ML-r²SCAN+rVV10 predicts that Cu<sub>2</sub>MnCdTe<sub>2</sub>Se<sub>2</sub> (#5) has a zero-point energy (ZPE) of 23.8 meV atom⁻¹.
ML-r²SCAN gives a neutral Ca vacancy (VCa) in CaW<sub>2</sub>O<sub>6</sub> (#162) (Ca-rich) a ΔM<sub>tot</sub> of -0.09 μ_B.
ML-r²SCAN+rVV10 gives Tl2Bi2HfSe6 (C2/m) a theoretical density of 7.46 g/cc.
ML-r²SCAN+U gives CaNb<sub>3</sub>Mo<sub>7</sub>O<sub>27</sub> (#141) a width of the magnon spectrum of 114 meV.
ML-r²SCAN predicts that Sc12Co6Bi (Im-3) has a percentage of solar radiation absorbed by an opaque slab of 45.5 %.
ML-r²SCAN gives Pd<sub>6</sub>Ir (#2) a cohesive energy (E<sub>coh</sub>) of 4.46 eV atom⁻¹.
ML-r²SCAN gives BaMoGaP<sub>2</sub> (#66) a density of states at the Fermi level of 0.407 per eV per atom.
ML-r²SCAN gives VTiMn<sub>2</sub> (#62) a Curie–Weiss temperature of -1845 K.
ML-r²SCAN predicts that La<sub>2</sub>Cu<sub>14</sub>PtAu<sub>7</sub>O<sub>26</sub> (#74) has an imaginary part of the interband dielectric function at 3 eV of 5.10.
ML-r²SCAN+U shifted to the HSE06 gap gives NaLiUCl<sub>6</sub> (#163) an α<sub>dir</sub>(589 nm) of 0.0 per μm.
ML-r²SCAN predicts that Sr<sub>2</sub>LaNpO<sub>6</sub> (#14) has a splitting between the top valence band and the next same-spin band of 0.002 eV.
ML-r²SCAN+rVV10 gives I-42d ZnSnP2(101) on P63/mmc BN(0001) a shortest nearest-neighbour distance across the interface of 3.16 angstrom.
ML-HSE06 predicts that Y<sub>3</sub>BO<sub>6</sub> (yttrium oxyborate) (#148) has an electronic polarisability of 13.3 Å³ per formula unit.
ML-r²SCAN with HSE06 band edges predicts that O-terminated diamond (100) contacted by Y<sub>2</sub>C (remark: this method failed a lab check) has a p-type Schottky barrier of 1.66 eV.
ML-r²SCAN predicts that La<sub>2</sub>Ir<sub>5</sub>In<sub>2</sub> (#166) has an absorption cross section per unit volume of a small sphere in water from 700 to 1350 nm of 3.57 μm²/μm³.
ML-r²SCAN+rVV10 predicts that HfHg2Te2Se2 (P-3) (at 300 K) has a percentage of lattice thermal conductivity from wave-like tunnelling of 17.9.